1. MoTe2 monolayer in contact with NiTe2: ML-r2SCAN+rVV10 with HSE06 band edges (remark: this method failed a lab check) E_c − E_F at the interface 0.74 eV
2. Ra2YInSe5 (Cmc21): ML-DFT-HSE06 electronic dielectric constant 5.82
3. Dy3CrS6 (C2), Dy vacancy: ML-DFT-HSE06 (remark: further charges may be stable; 4f levels left out) acceptor level (0/-) above E_v 0.56 eV
4. Ni in Ta at 750 K: ML-DFT-r2SCAN ΔG_seg (bulk → GB) -1.31 eV
5. interface of In0.5Ga0.5As with AlSb, strained to InAs0.25P0.75 (001): ML-HSE06 + SOC (remark: this method failed a lab check) CBO (AlSb relative to In0.5Ga0.5As) 0.95 eV
6. dibismuth triselenide (R-3m, No. 166), selenium vacancy (V_Se) diffusion, ion charge: -2, path: the easiest: ML-HSE06 on a learned potential's paths migration energy ΔE_m 1.11 eV
7. wurtzite-stannite Cu2HgSiSe4, (010) surface plane, from the bulk band edges: ML-DFT-HSE06 ionisation energy 5.47 eV
8. CaIr2B2 (Fddd, No. 70): ML-r2SCAN, quasi-harmonic to first order α_V/3 at 300 K (r2SCAN) 5.8 ×10⁻⁶ K⁻¹
9. HfTi6Sn4 (P-6m2), (11-22) surface: an ML model of the study of adsorption in HSE06 (starting from r2SCAN's structures) hybrid-DFT (HSE06) adsorption energy for *H -1.35 eV
10. SrBe2B (Cmmm, No. 65): ML-DFT-r2SCAN shear modulus 42.0 GPa
11. ScNi2/SiGe(110): ML-r2SCAN with HSE06 band edges (remark: this method failed a lab check) E_c − E_F at the interface 0.54 eV
12. BaO(110) (rock salt structure)/Li(110) interface: ML-r2SCAN+rVV10 (remark: this method failed a lab check) work of separation W_sep 1.22 J m-2
13. KGaSi (P6_3/mmc, No. 194): ML-r2SCANh predicted electronic band gap 0.74 eV
14. Ti5Te6 (P-3m1, No. 164): ML-r2SCAN+rVV10 predicted electronic band gap 0.00 eV
15. P42/mnm MgTa2O6(101) on P41212 SiO2(101): ML-r2SCAN+rVV10 with HSE06 band edges VBO (MgTa2O6 relative to SiO2) 1.05 eV
16. potassium hexaiodotellurate(IV) (P2_1/c, No. 14), H_i center: ML-DFT-HSE06 (remark: further charges may be stable) acceptor level (0/-) above E_v 1.47 eV
17. Mo2B(101) (CuAl2 structure)/Al3Sc(111) interface: ML-r2SCAN+rVV10 (remark: this method failed a lab check) work of separation W_sep 3.84 J m-2
18. film of Ti(0001) [P6_3/mmc] on BN(110) [F-43m]: ML-r2SCAN+rVV10 with HSE06 band edges (remark: this method failed a lab check) E_c − E_F at the interface 3.12 eV
19. interface of BiInO3 with PbHfO3, strained to La0.5Bi0.5ScO3 (001): an ML model of a dielectric-dependent hybrid + SOC (remark: this method failed a lab check) VBO (BiInO3 relative to PbHfO3) -0.05 eV
20. amorphous Y38Mo38Hf24 oxide: ML-r2SCAN+rVV10 (remark: a learned potential made the glass) modulus of elasticity in tension 87 GPa
21. Mg2YAsN4 (I-42m, No. 121), (102) surface plane: ML-r2SCAN+rVV10 γ_surf 1.89 J m-2
22. interface of InAs0.8125P0.1875 with InAs0.25P0.75, strained to GaSb (001): ML-HSE06 + SOC (remark: this method failed a lab check) VBO (InAs0.8125P0.1875 relative to InAs0.25P0.75) 0.12 eV
23. Li8I3Br2Cl3 (P-1, No. 2): ML-DFT-HSE06 predicted electronic band gap 5.59 eV
24. Sr2MgPdO5 (Cmc2_1, No. 36), V_Pd center: ML-r2SCAN with HSE06 band edges (remark: further charges may be stable) acceptor level (0/-) above E_v 1.06 eV